We study ZnTiSe₃, whose ML-estimated thermal conductivity is 0.239 W/(m K).
Worth remembering: Cu3F4H2Se2 has an ML-estimated thermal conductivity of 1.08 W m⁻¹ K⁻¹.
We study Cu₃NbS₂.₄₂Se₁.₅₈, whose ML-estimated thermal conductivity is 2.7 W/mK.
Near room temperature, the ML-estimated thermal conductivity of Mg₈Ge₃Si is 3.01 W/m·K.
The ML-estimated thermal conductivity shown by K₃Al₂S₄ is 1.43 W/(m K).
GaO₃ exhibits an ML-estimated coefficient of thermal conductivity of 10.3 W m⁻¹ K⁻¹.
Sr(PH₆)H (RT): ML-estimated thermal conductivity = 2.2 W m⁻¹ K⁻¹